ML-DFT-HSE06 gives orthorhombic NaBaYTe₃ [Cmcm, no. 63] a total magnetic moment per atom of 0.000 μB/atom.